# Output of a DFT surrogate for known or invented materials

Crystal & Functional & Remark & Result \\
\hline
1L-MoS$_2$/PtTe interface & ML-r2SCAN+rVV10 with HSE06 band edges & this method failed a lab check & electron injection barrier 0.74 eV \\
GaN–a-Dy$_{0.7}$Al$_{0.3}$O$_{1.29}$N$_{0.14}$ interface & ML-r2SCAN with hybrid band edges & a learned potential made the glass; this method failed a lab check; 4f levels left out & conduction band offset (Dy$_{0.7}$Al$_{0.3}$O$_{1.29}$N$_{0.14}$ relative to GaN) 1.55 eV \\